Surrogate-model predictions

## Fm-3m TaC(100) with a Pm-3m ThTe(111) overlayer
ML-estimated r2SCAN+rVV10 results
work of separation: 1.9 J/m²

## Fm-3m Na₂O(110) with a Pm-3m SrHg(110) overlayer
ML-estimated r2SCAN+rVV10 results
remark: this method failed a lab check: work of separation
work of separation: 1.41 J/m²

## Fm-3m PbTe(111) with a P6₃22 Ni₃N(11-21) overlayer
ML-estimated r2SCAN+rVV10 results
remark: this method failed a lab check: work of separation
work of separation: 1.34 J/m²

## C2/m Sr₂Ru₃O₁₀(100) with a Fdd2 Y₃Ge₅(010) overlayer
ML-estimated r2SCAN+rVV10 results
work of separation: 3.1 J/m²

## Pm-3m LaSn₃(111) with a Cmcm Hf₃AlN(001) overlayer
ML-estimated r2SCAN+rVV10 results
work of separation: 2.39 J/m²

## I-4 Cu₂ZnGeTe₄(100) with a Fm-3m TiN(100) overlayer
ML-estimated r2SCAN+rVV10 results
remark: this method failed a lab check: work of separation
work of separation: 0.63 J/m²

## Os(0001)/spinel-type ZnGa₂O₄(001) interface
ML-estimated r2SCAN+rVV10 results
remark: this method failed a lab check: a work of adhesion's change between two substrates
work of separation: 1.39 J/m²

## P4/mmm TiAl(001) with a Pm-3m YPd₃(110) overlayer
ML-estimated r2SCAN+rVV10 results
work of separation: 4.58 J/m²

## R3m GeTe(11-20) with a C2/m NbTe₂(10-1) overlayer
ML-estimated r2SCAN+rVV10 results
remark: this method failed a lab check: work of separation
work of separation: 0.26 J/m²

## Pmn2₁ Cu₂MgSiS₄(010) with a Pnma CaH₂(011) overlayer
ML-estimated r2SCAN+rVV10 results
work of separation: 0.94 J/m²

## I4/mmm NbGa₃(112) with a Fm-3m DyH₂(110) overlayer
ML-estimated r2SCAN+rVV10 results
work of separation: 1.94 J/m²

## I-42d AgGaS2(110) on I4/mmm Rb2HgO2(101)
ML-estimated r2SCAN+rVV10 results
work of separation: 0.32 J/m²

## Fm-3m SrO(100) with a R-3c Fe₂O₃(0001) overlayer
ML-estimated r2SCAN+rVV10 results
work of separation: 1.69 J/m²

## P-3m1 ZrTe₂(0001) with a P6₃/mmc Hf₂S(0001) overlayer
ML-estimated r2SCAN+rVV10 results
work of separation: 1.89 J/m²

## Ag(001) on VSi2(11−21) (C40 structure)
ML-estimated r2SCAN+rVV10 results
remark: this method has passed no lab check, and failed one on pairs that react
work of separation: 2.09 J/m²

## Pnma ThS₂(100) with a P2₁/m MoTe₂(001) overlayer
ML-estimated r2SCAN+rVV10 results
remark: this method failed a lab check: work of separation
work of separation: 0.25 J/m²